ML-r2SCAN with HSE06 band edges predicts that an YAg contact on SiGe (110) (remark: this method failed a lab check) has an n-type Schottky barrier height of 0.55 eV.
ML-r2SCAN with HSE06 band edges predicts that a PtZn contact on GaAs (001) (remark: this method failed a lab check) has an n-type Schottky barrier height of 0.63 eV.
ML-r2SCAN with HSE06 band edges gives a ScSb contact on 3C-SiC (001) (remark: this method failed a lab check) an n-type Schottky barrier height of 0.36 eV.
ML-r2SCAN with HSE06 band edges gives an AuZn contact on ZnO (000-1) (remark: this method failed a lab check) an n-type Schottky barrier height of 0.18 eV.
ML-r2SCAN with HSE06 band edges predicts that a NbCr2 contact on Si (001), with Mg segregated at the interface (remark: this method failed a lab check) has an n-type Schottky barrier height of 0.42 eV.
ML-r2SCAN with HSE06 band edges predicts that a TaNi3 contact on InAs (110) (remark: this method failed a lab check) has an n-type Schottky barrier height of -0.46 eV.
ML-r2SCAN with HSE06 band edges predicts that ErSb on 6H-SiC(0001) (remark: this method failed a lab check; 4f levels left out) has an n-type Schottky barrier height of 1.19 eV.
ML-r2SCAN with HSE06 band edges predicts that FeGe on BAs(001) (remark: this method failed a lab check) has an n-type Schottky barrier height of 1.22 eV.
ML-r2SCAN with HSE06 band edges gives ZrGe2 on ZnO(0001) (remark: this method failed a lab check) an n-type Schottky barrier height of -0.88 eV.
ML-r2SCAN with HSE06 band edges gives a RhAs contact on diamond (001) (remark: this method failed a lab check) an n-type Schottky barrier height of 4.43 eV.
ML-r2SCAN with HSE06 band edges predicts that a MgY contact on ZnSe (110) (remark: this method failed a lab check) has an n-type Schottky barrier height of 0.36 eV.
ML-r2SCAN with HSE06 band edges gives a PtGe2 contact on Si (110) (remark: this method failed a lab check) an n-type Schottky barrier height of 0.73 eV.